ML estimates for materials that may not exist:

When a 4H-SiC channel with an Al0.7B0.3N dielectric is calculated with ML-r2SCAN with hybrid band edges (remark: a learned potential made the glass; this method failed a lab check), the electron barrier height is 0.75 eV. When CaAcMo2NO8 (P-1) is calculated with ML-r2SCAN+rVV10, the estimated band gap is 2.68 eV. We ran ML-DFT (r2SCAN) on amorphous aluminum lanthanum strontium oxide (La/(Al+La+Sr) = 0.31, Sr/(Al+La+Sr) = 0.08) (remark: a learned potential made the glass) and found that its low-frequency dielectric constant is 13.9. When amorphous tantalum yttrium zirconium oxide (Y/(Ta+Y+Zr) = 0.36, Zr/(Ta+Y+Zr) = 0.2) is calculated with ML-r2SCAN+rVV10 (remark: a learned potential made the glass), the Young's modulus is 112 GPa.